| formula | functional | remark | work of separation W_sep without relaxation [J/m2] |
|---|---|---|---|
| a-HfO2/crystalline Fe interface | ML-r²SCAN | a learned potential made the glass | 2.09 |